Estimated by a model fitted to DFT

## cubic calcium(110) on B2 thorium monotelluride (110)
ML-predicted r2SCAN+rVV10 results
W_sep: 1.3 J/m^2